Estimates, from a fitted model

Table. ML-estimated band gap [electron volts].
Na₂Al₂SnS₆ = 2.9
Hg0.5Ga2.25Ag0.25TeS3 = 2.1
VCd₃AgS₆ = 1.7
Ag6PSe5Cl = 1.6
Na1.85Li0.15WO4 = 4.9
Sr2CuSeS6 = 1.8
LaTlSe₂ = 1.9
Be0.3Zn0.7O = 4.2
Ba₂P₄(TeO₆)₃ (#15) = 4.6
Li0.3Zn0.5Si1.7Ga0.5N3 = 4.9
Si₀.₂₁Ge₀.₇₉ = 0.9
K₀.₉Li₀.₁SnP = 1.1
Ag₅Cd₂S₆Y = 1.7
Li2PtS3 = 1.5
Tl4InS3 = 1.3
Te₀.₀₇W₀.₉₃O₂ = 1.0
Sr2LaIrO6 = 0.59
Cd4BeS5 (I-4) = 2.8
In₂.₃₃Bi₁.₆₇S₆ = 1.4
Sn₀.₉₉Ge₀.₀₁S = 1.1
Cs₂AgBiCl₅.₂Br₀.₈ = 2.7
MgB₆ (magnesium hexaboride) = 1.8
Cs2LiBiCl6 = 3.5
Rb₂CdSiS₄ = 3.5
Cs₀.₆Li₀.₄AgCl₂ = 3.9
TlSm(PS₃)₂ = 2.6
Bi2Si0.04C2.96O9 = 3.9
BaS0.2Se0.8 = 3.3
Bi0.4La0.6SBr = 1.9
Rb₀.₉₅K₀.₀₅CdB₃S₆ = 3.1
Ba₆Ir₂SnSe₁₁ = 1.0
WO₂.₈₆F₀.₁₄ (#221) = 3.1